compound  space group  case  method  remark  result
KDyTe2  R-3m  -  ML-r2SCAN+rVV10  4f levels left out  estimated derivative of the band gap with respect to ln V 2.9 eV
Sr2Pt3CuSi2  P3m1, no. 156  -  ML-r²SCAN  -  reflectivity (450 nm) 42 %
RbSr2V3O10  P4/mmm, no. 123  -  ML-r²SCAN  -  VB1–VB2 splitting 0.00 eV
Rb9BaRe3O16  P1, no. 1  -  ML-r²SCAN  -  estimated derivative of the smallest direct gap with respect to ln V -0.7 eV
Cs2NaEuF6  P61, no. 169  -  ML-r2SCAN+rVV10  -  V/N 19 Å³/atom
V5Co4Ge15  R32  -  ML-r²SCAN  -  cohesive energy E_c including the spin-orbit interaction 4.2 eV/atom
Ca3Ti2O7  I4/mmm, no. 139  point defect Cl(O)  ML-DD-RSH-CAM  further charges may be stable  (0/-) charge transition level below the CBM 0.1 eV
Zr16OsRuS8O8  Fm-3m, no. 225  -  ML-r²SCAN  -  vibrational Helmholtz free energy at 50 K 46 meV/atom
MgB2 (10-10)/SrY2O4 (100)  -  -  ML-r2SCAN+rVV10  -  dipole-induced potential shift at the interface 2.9 eV
CaAgZn  Immm, no. 71  -  ML-r²SCAN  -  unscreened plasma energy of the conduction electrons 5.4 eV
Ra4Cu2Sc2O9  Fmmm, no. 69  -  ML-r2SCAN0  -  V/N 16 Å³/atom
Tl2SnCl4  Cmcm, no. 63  -  ML-r²SCAN  -  cohesive energy E_c including the spin-orbit interaction 2.7 eV/atom
Ba4OBr6  P63mc  -  ML-r2SCAN+rVV10 and r2SCAN  -  maximum longitudinal piezoelectric strain constant 9 pC/N
Cs2NaScSb2  Ibam, no. 72  -  ML-r2SCAN+rVV10  -  effective hole mass along the crystallographic c axis 0.5 m_e
Sn4Rh2Pt  I-42d, no. 122  -  ML-r²SCAN  -  ε_2 at 0.5 eV excluding the intraband (Drude) term 51
MgMn2Se3  P63/mcm, no. 193  at 300 K  ML-r²SCAN  -  isochoric heat capacity per unit volume 2.0 MJ/(m³ K)
Be5Ge2Te6Se2  Cm, no. 8  -  ML-r2SCAN + SOC  -  valence-band spin-splitting constant 0.402 eV Å
LuSi2BRu4O15  Pmmm, no. 47  -  ML-HSEsol  -  density ρ 6.3 g/cm^3
Ni4B3 on AlGaN2(10-10)  -  -  ML-r2SCAN with HSE06 band edges  this method failed a lab check  Φ_Bp 2.5 eV
BeP2  P21/c, no. 14  -  ML-DD-r2SCANH with spin-orbit coupling  -  DD-r²SCANH E_g(min. direct) − E_g(fundamental) 0.05 eV
CaAu2Sn  P4/mmm, no. 123  -  ML-r²SCAN  -  cohesive energy E_c including the spin-orbit interaction 3.6 eV/atom
Al(OH)2Cl·2H2O  C2/c, no. 15  -  ML-r2SCAN+rVV10 shifted to the HSE06 gap  -  optical anisotropy Δn in the long-wavelength limit 0.05
Hg2Rh2SnS6  P-31m, no. 162  -  ML-r²SCAN  -  ab-plane hole mass 1.5 m_e
Sr2Cu3In4Sn  P-4m2, no. 115  -  ML-r²SCAN  -  ratio of absorption cross-section to particle volume for a small sphere suspended in water at wavelengths of 700 to 1350 nm 6.1 μm²/μm³
GeAu2Zn4  R-3m, no. 166  -  ML-r²SCAN  -  lightness in the CIE L*a*b* color space 88
Li3Pd12CuP2  Cm  -  ML-r²SCAN  -  magnetic moment 0.00 μ_B/atom
Rh3PdSb2  Pmc21, no. 26  -  ML-r²SCAN  -  spectral width of the indefinite-permittivity range 0.00 eV
K2SrBr4  Pbam, no. 55  -  ML-r2SCAN+rVV10  -  electron density-of-states effective mass 0.4 m_e
La2RuRhSi4  R3m, no. 160  -  ML-r²SCAN  -  electrical resistivity times electron MFP 19 ×10⁻¹⁶ Ω m²
Ca4OBr6  P63mc, no. 186  -  ML-r2SCAN+rVV10 and r2SCAN  -  maximum longitudinal piezoelectric stress coefficient 0.1 C/m2
ScMgCoPt  F-43m, no. 216  -  ML-r²SCAN  -  T_Debye 335 K
NaNi2Co2  I4/mmm, no. 139  -  ML-r²SCAN  -  density of states at the Fermi level 0.8 per eV per atom